Estimates, from a fitted model

Columns: ML-estimated volume per atom [Å³]; ML-estimated incompressibility [GPa]; ML-estimated Debye θ [kelvin]; ML-estimated elastic modulus [gigapascals]
Er3Ga3Si2W6O31: 12.26 139 390 140
Ti6Al5AgSe27: 24.0 30.0 210 42.0
K2AsH4O5: 12.74 24.9 300 30.8
CuSn2As3: 25.3 63 250 69
Cd3TiV2S9: 21.2 49.9 260 59
EuH5C4SBr2O7: 13.64 21.0 250 28.2
Zn2Sn2Sb3P: 28.5 56 250 69
CuIn0.45Al0.55Te2 (I-42d): 28.1 48.0 210 57
YMnO: 15.04 117 430 165
B2Co2Sr: 14.04 90 430 156
CsZnAsSe3: 30.7 17.2 150 25.8
NdLu5: 30.0 45.0 180 64
Tm2Te4SeO14 (P-1): 14.53 53 270 71
Ba4HfRu3O12: 13.85 139 350 131
F2LiO8Ti2Y3: 11.85 134 520 179
Fe0.3Cu0.7BF5: 12.37 19.5 290 34.7
CdAl1.92Er0.08S4: 22.7 46.0 310 58
Na2SiAg: 23.5 28.0 250 37.2
K2CsH6N3: 14.72 17.0 250 26.3
Hg0.91Mn0.09S (P63mc): 24.2 54 150 38.5
CuH12O10S: 8.64 27.2 390 35.1
BaLa2Cu2O6: 13.93 110 390 164
HoCdAl: 22.2 73 300 121
NH4MgPO4·H2O: 8.85 36.6 480 53
GdH5Se2O8: 11.51 37.6 300 46.5
CoCl3: 21.5 23.1 230 35.1
RbDyF5 (P-1): 16.09 32.8 240 42.0
RbCdH4N3O2: 12.29 21.5 250 29.6
Re4As2O13: 11.86 168 400 210
Ba3GdAlS6 (R-3c): 26.2 51 250 65
MgB0.6Au0.4: 14.66 93 380 129
YCrS2O: 16.13 109 390 132